Estimated by a model fitted to DFT

ML-predicted hybrid DFT (HSE06) predicts that a gallium–nitrogen defect pair (Ga_Si–N_Si) in 4H-carborundum has a binding energy (neutral pair from neutral constituents, isolated defects minus complex) of 2.48 eV.